Estimated by a model fitted to DFT

Compound, Theory, Remark, Result
P-6m2 WC(10-11)/F-43m AlAs(110) junction, ML-r²SCAN+rVV10, this method failed a lab check: work of separation, ideal work of separation (W_sep) 2.33 J/m2
P6_3/mmc Tc(10-11)/Pm-3m FeCo(110) junction, ML-r²SCAN+rVV10, -, ideal work of separation (W_sep) 5.07 J/m2
P4/mmm FePt(001)/P6_3/mmc BaAgP(0001) junction, ML-r²SCAN+rVV10, this method failed a lab check: work of separation, ideal work of separation (W_sep) 0.82 J/m2
P6_3/mmc Nb4AlC3(0001)/Fd-3m ScNi2(111) junction, ML-r²SCAN+rVV10, -, ideal work of separation (W_sep) 4.55 J/m2
Pb(111)/MgCO3(10−14) interface, ML-r²SCAN+rVV10, this method failed a lab check: a work of adhesion's change between two substrates, separation work 0.33 J/m2
Fm-3m ThN(100)/P4/mbm V3B2(100) junction, ML-r²SCAN+rVV10, -, ideal work of separation (W_sep) 3.4 J/m2
R3m NiS(02-21)/Fm-3m ThO2(111) junction, ML-r²SCAN+rVV10, this method failed a lab check: work of separation, ideal work of separation (W_sep) 0.78 J/m2
P6/mmm BaAg5(0001)/Pmmn Ag3Sn(100) junction, ML-r²SCAN+rVV10, -, ideal work of separation (W_sep) 1.84 J/m2
P4/mmm FeNi(101) on Fm-3m PbS(111), ML-r²SCAN+rVV10, this method failed a lab check: work of separation, ideal work of separation (W_sep) 0.7 J/m2
Ag(111)/RhSi(110) interface, ML-r²SCAN+rVV10, "this method has passed no lab check, and failed one on pairs that react", separation work 2.16 J/m2
Fm-3m ScS(100)/P-3c1 Mg4Nb2O9(0001) junction, ML-r²SCAN+rVV10, this method failed a lab check: work of separation, ideal work of separation (W_sep) 0.68 J/m2
P6_3/mmc TlInS2(10-12)/P4/nmm BiOBr(001) junction, ML-r²SCAN+rVV10, -, ideal work of separation (W_sep) 0.25 J/m2
In(101)/CaCO3(10−14) interface, ML-r²SCAN+rVV10, this method failed a lab check: a work of adhesion's change between two substrates, separation work 0.4 J/m2
P-3m1 Ta2C(10-10) on P63/mmc LiNbO2(0001), ML-r²SCAN+rVV10, this method failed a lab check: work of separation, ideal work of separation (W_sep) 1.5 J/m2
Pm-3m AuZn(100)/I4/m Nb5Se4(100) junction, ML-r²SCAN+rVV10, -, ideal work of separation (W_sep) 0.89 J/m2
Fm-3m Yb(111) on P42/nmc ZrO2(101), ML-r²SCAN+rVV10, this method failed a lab check: work of separation, ideal work of separation (W_sep) 1.52 J/m2
P4/mmm MnPt(001) on P63mc MoN(10-10), ML-r²SCAN+rVV10, -, ideal work of separation (W_sep) 3.79 J/m2
R-3c LaAlO3(01-12) on I-4 ZnGa2S4(100), ML-r²SCAN+rVV10, -, ideal work of separation (W_sep) 0.55 J/m2
I4/mmm Y2BiO2(103)/R32 Ni3S2(01-12) junction, ML-r²SCAN+rVV10, -, ideal work of separation (W_sep) 1.68 J/m2
Au(111) on MoC(10−11) (tungsten carbide structure), ML-r²SCAN+rVV10, "this method has passed no lab check, and failed one on pairs that react", separation work 2.71 J/m2
Fd-3m LaRu2(110)/P-4m2 AlGaAs2(112) [zincblende (110)] junction, ML-r²SCAN+rVV10, this method failed a lab check: work of separation, ideal work of separation (W_sep) 2.34 J/m2
Im-3m Na(111)/R-3m Ti5Al2C3(0001) junction, ML-r²SCAN+rVV10, -, ideal work of separation (W_sep) 1.21 J/m2
Cmcm LaRh(001)/Pm-3m LaZn(110) junction, ML-r²SCAN+rVV10, -, ideal work of separation (W_sep) 1.98 J/m2
C2/m NbSb2(10-1)/Fm-3m Cu(110) junction, ML-r²SCAN+rVV10, -, ideal work of separation (W_sep) 1.95 J/m2